- amorphous Ta0.7B0.3O2.2 on Ge: ML-r2SCAN with hybrid band edges (remark: a learned potential made the glass; this method failed a lab check) electron barrier 1.73 eV
- amorphous Dy0.7Zr0.3O1.41P0.16 on Si: ML-r2SCAN with hybrid band edges (remark: a learned potential made the glass; this method failed a lab check; 4f levels left out) electron barrier 1.67 eV
- amorphous Nb0.9Si0.1O2.45 on GaAs: ML-r2SCAN with hybrid band edges (remark: a learned potential made the glass; this method failed a lab check) electron barrier 0.56 eV
- amorphous Hf0.9Be0.1O1.63N0.18 on 4H-SiC: ML-r2SCAN with hybrid band edges (remark: a learned potential made the glass; this method failed a lab check) electron barrier 0.67 eV
- Ga$_{0.7}$La$_{0.3}$O$_{1.5}$ in contact with Ge: ML-r2SCAN with hybrid band edges (remark: a learned potential made the glass; this method failed a lab check) electron barrier 1.42 eV
- La$_{0.7}$Er$_{0.3}$O$_{1.5}$ in contact with Si: ML-r2SCAN with hybrid band edges (remark: a learned potential made the glass; this method failed a lab check; 4f levels left out) electron barrier 1.73 eV
- Ca$_{0.5}$Ta$_{0.5}$O$_{1.5}$N$_{0.17}$ in contact with 4H-SiC: ML-r2SCAN with hybrid band edges (remark: a learned potential made the glass; this method failed a lab check) electron barrier 0.10 eV
- Ti$_{0.2}$Hf$_{0.8}$O$_{2}$ in contact with SiGe: ML-r2SCAN with hybrid band edges (remark: a learned potential made the glass; this method failed a lab check) electron barrier 1.44 eV